{"compound": "YMg₂Zn₉", "space_group": "R3̄m, no. 166", "method": "ML-r2SCAN", "colour CIELAB (L*)": 85}
{"compound": "LaRhIn₄", "space_group": "Cmcm, no. 63", "method": "ML-r2SCAN", "colour CIELAB (L*)": 81}
{"compound": "CaHfAl11", "space_group": "C2/m", "method": "ML-r2SCAN", "colour CIELAB (L*)": 88}
{"compound": "TiVAu", "space_group": "P4/nmm, no. 129", "method": "ML-r2SCAN", "colour CIELAB (L*)": 79}
{"compound": "NbPt₁₂Mg₃", "space_group": "P4/mmm, no. 123", "method": "ML-r2SCAN", "colour CIELAB (L*)": 85}
{"compound": "Ca₃La₄Mg₇In₅Au", "space_group": "P31m, no. 157", "method": "ML-r2SCAN", "colour CIELAB (L*)": 82}
{"compound": "Ca₄Sb₃", "space_group": "I4̄3d, no. 220", "method": "ML-r2SCAN+rVV10", "colour CIELAB (L*)": 62}
{"compound": "YNi2Zn9", "space_group": "I41/amd", "method": "ML-r2SCAN", "colour CIELAB (L*)": 81}
{"compound": "Cu₃Ag₆Pd₆Au", "space_group": "P2, no. 3", "method": "ML-r2SCAN", "colour CIELAB (L*)": 81}
{"compound": "Ni2GaO4", "space_group": "Imma", "method": "ML-r2SCAN+rVV10", "colour CIELAB (L*)": 47}
{"compound": "Y6PdZn5", "space_group": "Immm", "method": "ML-r2SCAN", "colour CIELAB (L*)": 74}
{"compound": "TiMg₂Cu₂", "space_group": "C2/m, no. 12", "method": "ML-r2SCAN", "colour CIELAB (L*)": 80}
{"compound": "Pd6Ga2In", "space_group": "P63mc", "method": "ML-r2SCAN", "colour CIELAB (L*)": 81}
{"compound": "Zn3Ag4Ir8Rh9", "space_group": "C2", "method": "ML-r2SCAN", "colour CIELAB (L*)": 88}
{"compound": "Mn₈CrSi₁₆Mo₃", "space_group": "P1̄, no. 2", "method": "ML-r2SCAN", "colour CIELAB (L*)": 75}
{"compound": "Mg₃Rh₂P₂", "space_group": "Cmcm, no. 63", "method": "ML-r2SCAN", "colour CIELAB (L*)": 73}
{"compound": "Nb₅Co₂", "space_group": "C2/c, no. 15", "method": "ML-r2SCAN", "colour CIELAB (L*)": 83}
{"compound": "BaLaBi", "space_group": "I4/mmm", "method": "ML-r2SCAN+rVV10", "colour CIELAB (L*)": 68}
{"compound": "Nb₅W₃", "space_group": "R3̄m, no. 166", "method": "ML-r2SCAN", "colour CIELAB (L*)": 81}
{"compound": "La₅Mg₈Sn₈", "space_group": "C2/m, no. 12", "method": "ML-r2SCAN", "colour CIELAB (L*)": 77}
{"compound": "Cu₆MoPd₁₅", "space_group": "P2/m, no. 10", "method": "ML-r2SCAN", "colour CIELAB (L*)": 86}
{"compound": "ScPdPtIn", "space_group": "F-43m", "method": "ML-r2SCAN", "colour CIELAB (L*)": 70}
{"compound": "ScZn₅Pd₄Au₃", "space_group": "P1̄, no. 2", "method": "ML-r2SCAN", "colour CIELAB (L*)": 81}
{"compound": "SrY12Rh6", "space_group": "Im-3", "method": "ML-r2SCAN", "colour CIELAB (L*)": 77}
{"compound": "In₅Al₂Sn", "space_group": "Fmmm, no. 69", "method": "ML-r2SCAN", "colour CIELAB (L*)": 96}
{"compound": "Hf₂AgTe", "space_group": "Cmcm, no. 63", "method": "ML-r2SCAN+rVV10", "colour CIELAB (L*)": 73}
{"compound": "Ta₆NbZnCd", "space_group": "C2/m, no. 12", "method": "ML-r2SCAN", "colour CIELAB (L*)": 80}
{"compound": "Ca₅Pd₂Si", "space_group": "I4/mcm, no. 140", "method": "ML-r2SCAN", "colour CIELAB (L*)": 77}
{"compound": "CoNiSb", "space_group": "P4/nmm, no. 129", "method": "ML-r2SCAN", "colour CIELAB (L*)": 77}
{"compound": "CaBa", "space_group": "P-3m1", "method": "ML-r2SCAN", "colour CIELAB (L*)": 82}
{"compound": "CoTaW", "space_group": "Imma, no. 74", "method": "ML-r2SCAN", "colour CIELAB (L*)": 80}
{"compound": "Ba₂Pt₃AuP₄", "space_group": "P4̄m2, no. 115", "method": "ML-r2SCAN", "colour CIELAB (L*)": 71}